{"formula": "Cu₃Ni₂Y", "sg": "P6/mmm", "xc": "ML-DFT (r2SCAN)", "spin polarization at the Fermi level [%]": -6}